Estimated by a model fitted to DFT

Q: What does surrogate HSE06 hybrid DFT give for Se on S's site next to a vacancy of W in 2H-WS2 [P63/mmc]?
A: The binding energy Eb (energy released on pairing) for Se(S)⁰ + V(W)⁻¹ ⇌ (Se(S)-V(W))⁻¹ is 0.19 eV.

Task: estimate the ML-estimated HSE06 hybrid DFT result for Se substituting for O adjacent to Sc substituting for Y in cubic Y2O3.
Answer: binding energy Eb (energy released on pairing) for EF at midgap 0.52 eV